Estimates, from a fitted model

# ML-estimated transverse speed of sound [km/s]; ML-estimated formation enthalpy [eV/atom]; ML-estimated θ_D [K]; ML-estimated volume per atom [Å³]; ML-estimated melting point [K]
LuNi0.95Co0.05Sb is 2.58 -0.9 316 19.94 1741
I2O7 is 2.29 -0.14 275 14.39 465
Ca2MgSb2 (P6_3/mmc) is 2.50 -1.0 265 29.8 1445
BaMg2As2 is 2.90 -1.1 318 26.9 1770
TbNa4I3O11 is 2.16 -1.4 284 15.48 960
Ti2AlC0.85N0.15 is 5.4 -0.80 707 13.70 2237
Tb2Mo3Os is 2.25 -0.11 271 19.20 2048
Na5Zr3Br3O16 is 2.92 -1.7 390 14.14 1107